# Surrogate-model predictions for known or invented materials

[ML-r2SCAN+U] MnRa2TeO6 [Fm-3m, #225], (110) surface: γ_surf = 1.0 J m⁻²
[ML-r²SCAN] Zn3Mn6Ba2SeS10 [Cm, #8], (101) surface: γ_surf = 0.6 J m⁻²